Surrogate-model predictions

Calculations on Cmce Ga(100) on a Pm-3m AuZn(100) substrate with estimated r2SCAN+rVV10 yield a work of separation of 1.86 J/m². With estimated r2SCAN+rVV10, we obtain for I4/mcm Nb5Ge3(110) on a C2/c Ta6S(10-1) substrate a work of separation of 3.96 J/m². With estimated r2SCAN+rVV10, we obtain for Im-3m V(110) on an I41/amd ThCl4(101) substrate (remark: this method failed a lab check: work of separation) a work of separation of 1.1 J/m². Calculations on a film of Ta(110) on YPO4(100) with estimated r2SCAN+rVV10 (remark: this method failed a lab check: a work of adhesion's change between two substrates) yield a work of separation of 1.22 J/m². Calculations on R-3m RbNdSe2(0001) on a P-3m1 CaMg2As2(0001) substrate with estimated r2SCAN+rVV10 yield a work of separation of 0.29 J/m². Calculations on a film of Au(111) on Mo2C(111) with estimated r2SCAN+rVV10 (remark: this method has passed no lab check, and failed one on pairs that react) yield a work of separation of 2.79 J/m². With estimated r2SCAN+rVV10, we obtain for P6/mmm AlB2(0001) on a Cmcm CaTi2O4(010) substrate a work of separation of 2.58 J/m². Calculations on Pm-3m MgAu(110) on a P63/mmc V2AlC(0001) substrate with estimated r2SCAN+rVV10 yield a work of separation of 3.23 J/m².